Task: estimate the ML-optB88-vdW result for Ti6BTe2 (P-62m, #189).
Answer: states at Fermi level 0.88 per eV per atom

Q: What does ML-r2SCAN shifted to the HSE06 gap give for BiSc3(BO3)4 (Cm)?
A: The direct absorption at 589 nm is 0.0 per μm.